Estimated by a model fitted to DFT

Task: estimate the ML-HSE06 hybrid DFT result for Cl at an interstitial site complexed with Fe at an interstitial site in rutile stannic oxide in #136.
Answer: Eb for Cl_{i} (q = +1) + Fe_{i} (q = +3) → (Cl_{i}-Fe_{i}) (q = +4) (energy cost of separating the pair) -0.85 eV

Q: What does surrogate HSE06 hybrid DFT give for a Lu dopant on a Hf site complexed with a Ta dopant on a Hf site in monoclinic HZO in #7 (ordered alloy structure) (remark: shallow levels aren't counted)?
A: The transition level (-5/-4) above Ev is 5.55 eV.

Q: What does ML-predicted HSE06 hybrid DFT give for Co at an interstitial site complexed with a Ga interstitial in beta-gallia?
A: The Eb for Co_{i} (q = +1) + Ga_{i} (q = +1) → (Co_{i}-Ga_{i}) (q = +2) (energy cost of separating the pair) is -0.07 eV.

Task: estimate the ML-estimated r2SCAN meta-GGA result for migration of the As interstitial in tetragonal strontium titanium oxide in #140 (5+ charge state).
Answer: migration barrier 1.73 eV

Task: estimate the ML-predicted HSE06 hybrid DFT result for Ag on Al's site next to interstitial Mn in α-Al2O3 in R-3c (remark: shallow levels aren't counted).
Answer: donor level (0/+1) above Ev 2.49 eV

Q: What does estimated HSE06 hybrid DFT give for a S antisite on the Mo site complexed with a Ta dopant on a Mo site in 2H-molybdenum(IV) sulfide in #194 (remark: shallow levels aren't counted)?
A: The double acceptor level (-2/-1) above Ev is 1.25 eV.

Q: What does ML-predicted HSE06 hybrid DFT give for F at an interstitial site complexed with H at an interstitial site in cubic boron arsenide in #216 (remark: shallow levels aren't counted)?
A: The double acceptor level (-2/-1) above Ev is 1.75 eV.

Task: estimate the ML-predicted HSE06 hybrid DFT result for an Au dopant on a Si site complexed with N at an interstitial site in 4H-silicon carbide in #186.
Answer: Eb for neutral defects (energy cost of separating the pair) 1.98 eV

Task: estimate the ML-estimated HSE06 hybrid DFT result for a C dopant on a N site complexed with an Y dopant on a Ga site in alpha-gallium(III) nitride.
Answer: Eb for neutral defects (energy cost of separating the pair) 0.18 eV

Task: estimate the estimated HSE06 hybrid DFT result for a P dopant on a Mg site complexed with a Ti dopant on a Mg site in rock-salt magnesia (remark: shallow levels aren't counted).
Answer: double acceptor level (-2/-1) above Ev 6.29 eV

Task: estimate the ML-predicted r2SCAN meta-GGA result for diffusion of F-site S via F vacancies in fluorite-type calcium fluoride in #225 (neutral charge state).
Answer: migration barrier 1.55 eV

Task: estimate the surrogate HSE06 hybrid DFT result for an In dopant on a Ge site complexed with the Ge vacancy in tetragonal germanium oxide.
Answer: Eb for In_{Ge} (q = -1) + V_{Ge} (q = 0) → (In_{Ge}-V_{Ge}) (q = -1) (energy cost of separating the pair) 0.52 eV

Task: estimate the ML-HSE06 hybrid DFT result for a Ba dopant on a Hf site complexed with N at an interstitial site in monoclinic hafnium dioxide.
Answer: Eb for Ba_{Hf} (q = -2) + N_{i} (q = -3) → (Ba_{Hf}-N_{i}) (q = -5) (energy cost of separating the pair) -0.73 eV

Task: estimate the ML-predicted r2SCAN meta-GGA result for diffusion of C-site In via C vacancies in rock-salt titanium monocarbide in #225.
Answer: migration barrier 5.25 eV

Q: What does ML-predicted r2SCAN meta-GGA give for migration of the Ta interstitial in zinc-blende cadmium telluride in #216 (5+ charge state)?
A: The migration barrier is 1.6 eV.

Q: What does ML-estimated HSE06 hybrid DFT give for an In dopant on a Zn site complexed with a Sb dopant on a Zn site in wurtzite zinc(II) oxide in #186?
A: The Eb for In_{Zn} (q = +1) + Sb_{Zn} (q = +3) → (In_{Zn}-Sb_{Zn}) (q = +4) (energy cost of separating the pair) is -1.34 eV.

Q: What does surrogate HSE06 hybrid DFT give for Na on Zr's site next to interstitial Ni in monoclinic ZrO2 in P21/c?
A: The Eb for Na_{Zr} (q = -1) + Ni_{i} (q = +3) → (Na_{Zr}-Ni_{i}) (q = +2) (energy cost of separating the pair) is 1.57 eV.

Task: estimate the ML-HSE06 hybrid DFT result for interstitial C next to interstitial Fe in diamond cubic Si in Fd-3m (remark: shallow levels aren't counted).
Answer: acceptor level (-1/0) above Ev 1.04 eV

Task: estimate the estimated HSE06 hybrid DFT result for a Mo dopant on an Al site complexed with a Se dopant on a N site in wurtzite aluminum nitride (remark: shallow levels aren't counted).
Answer: double acceptor level (-2/-1) above Ev 5.36 eV

Task: estimate the ML-estimated HSE06 hybrid DFT result for Ag on Ge's site next to Sn on Ge's site in zinc-blende SiGe in F-43m (an ordered alloy) (remark: shallow levels aren't counted).
Answer: donor level (0/+1) above Ev 0.01 eV

Q: What does ML-estimated HSE06 hybrid DFT give for a Sc dopant on an Al site complexed with the Al vacancy in zinc-blende aluminum arsenide (remark: shallow levels aren't counted)?
A: The acceptor level (-1/0) above Ev is 0.68 eV.

Q: What does ML-HSE06 hybrid DFT give for Br on O's site next to Ca on Ga's site in InGaZnO4 in P2/m (an ordered alloy) (remark: shallow levels aren't counted)?
A: The donor level (0/+1) below Ec is 2.32 eV.

Task: estimate the ML-HSE06 hybrid DFT result for Li on W's site next to Li on W's site in 2H-WS2 in P63/mmc (remark: shallow levels aren't counted).
Answer: double acceptor level (-2/-1) above Ev 0.66 eV

Q: What does ML-HSE06 hybrid DFT give for H at an interstitial site complexed with Na at an interstitial site in cubic zinc telluride in #216?
A: The Eb for Fermi level in the middle of the gap (energy cost of separating the pair) is 0.61 eV.

Q: What does ML-predicted HSE06 hybrid DFT give for a Be dopant on an In site complexed with a Cd dopant on an In site in bixbyite indium sesquioxide in #206 (remark: shallow levels aren't counted)?
A: The donor level (0/+1) below Ec is 1.8 eV.

Task: estimate the estimated r2SCAN meta-GGA result for migration of the Ni interstitial in anatase titania in #141 (3+ charge state).
Answer: migration barrier 0.81 eV

Q: What does ML-estimated HSE06 hybrid DFT give for Fe on Zr's site next to S on O's site in ZrSiO4 in I41/amd?
A: The Eb for neutral defects (energy cost of separating the pair) is 1.41 eV.

Task: estimate the ML-predicted HSE06 hybrid DFT result for a Mg dopant on a Hf site complexed with a N dopant on an O site in zircon-type hafnium orthosilicate.
Answer: Eb for Fermi level in the middle of the gap (energy cost of separating the pair) -0.85 eV

Task: estimate the ML-predicted r2SCAN meta-GGA result for S migration by the vacancy mechanism in Mo in Im-3m (bcc, on Mo's site, paired with a vacancy of Mo).
Answer: migration barrier 1.4 eV

Task: estimate the ML-estimated HSE06 hybrid DFT result for interstitial Co next to interstitial Co in Si2N2O in Cmc21 (remark: shallow levels aren't counted).
Answer: transition level (+2/+4) above Ev 0.42 eV

Task: estimate the ML-estimated r2SCAN meta-GGA result for Cu migration by the interstitial mechanism in La2O3 in P-3m1 (hexagonal, charge 0).
Answer: migration barrier 0.51 eV

Q: What does ML-HSE06 hybrid DFT give for a Na dopant on an In site complexed with Mn at an interstitial site in zinc-blende indium(III) phosphide in #216?
A: The Eb for Na_{In} (q = -2) + Mn_{i} (q = +2) → (Na_{In}-Mn_{i}) (q = 0) (energy cost of separating the pair) is 1.8 eV.